Estimates, from a fitted model

# ML-estimated bulk modulus K [GPa]; ML-estimated formation enthalpy [eV per atom]; ML-estimated thermal conductivity k [W/(m K)]; ML-estimated average atomic volume [Å³]
Gd4In2S9: 80 -1.78 1.24 21.8
Sn4GeN4 (P63mc): 74 0.01 6.8 16.84
Cu3AuSe2: 75 -0.16 0.65 17.57
NaK4MgTc2F15: 39.7 -2.94 1.31 14.55
Tl₂Te₃S₄: 21.7 -0.15 0.62 28.0
VAsO: 141 -1.47 4.36 13.02
FeBi: 58 0.14 7.4 20.6
V₈TaHf₃: 140 -0.10 12.1 16.20
CuK3(FeO3)2 (C2/m): 60 -1.60 2.78 15.04
NaLi₂CaF₇ (Fd-3m): 48.6 -2.98 1.97 11.88
RhAg: 165 0.19 58 15.23
Fe₀.₉₆Ni₀.₀₄: 155 0.02 64 11.80
PdIr: 266 0.07 104 14.26
SmLiGe: 64 -0.75 2.80 21.2
LaCI: 33.0 -1.09 8.0 27.6
CoEuO₃: 177 -2.42 5.9 10.76